Machine-learning estimates, not calculations

Compound  Method  Work of separation [J/m²]
film of CuGaS2(103) (I-42d) on SrSi6N8(010) (Imm2)  estimated r²SCAN+rVV10  1.19
film of LaGa2(10-12) (P6/mmm) on ScSe(100) (Fm-3m)  estimated r²SCAN+rVV10  1.09